Properties predicted by machine learning for possibly hypothetical materials (not first-principles results):

Task: estimate the ML-r²SCAN+rVV10 with HSE06 band edges result for BN(0001) [P63/mmc] covered by Xe(100) [Fm-3m].
Answer: valence offset (film less substrate) -1.28 eV

Task: estimate the ML-r²SCAN+rVV10 with HSE06 band edges result for P-4m2 InGaAs2(100) [zincblende (110)] on Fd-3m Si(110), fit 2.
Answer: valence offset (film less substrate) 0.06 eV

Task: estimate the ML-r²SCAN+rVV10 with HSE06 band edges result for SrTiO3(110) [Pm-3m] covered by Si(110) [Fd-3m].
Answer: valence offset (film less substrate) 2.96 eV

Task: estimate the ML-r²SCAN+rVV10 with HSE06 band edges result for Fm-3m K2Te(111) on I41/amd TiO2(112).
Answer: valence offset (film less substrate) 3.23 eV

Q: What does ML-r²SCAN+rVV10 with HSE06 band edges give for Fm-3m LiI(100) on Pm-3m SrTiO3(110)?
A: The valence offset (film less substrate) is 1.45 eV.

Q: What does ML-r²SCAN+rVV10 with HSE06 band edges give for Fm-3m CdF2(110) on P42/mnm SnO2(100)?
A: The valence offset (film less substrate) is -1.78 eV.

Q: What does ML-r²SCAN+rVV10 with HSE06 band edges give for CdGeAs2(100) [I-42d] covered by InGaO3(10-12) [P63/mmc]?
A: The valence offset (film less substrate) is -3.27 eV.

Task: estimate the ML-r²SCAN+rVV10 with HSE06 band edges result for CuTbS2(11-20) [P3m1] covered by Y2O3(110) [Ia-3] (remark: 4f levels left out).
Answer: valence offset (film less substrate) -2.75 eV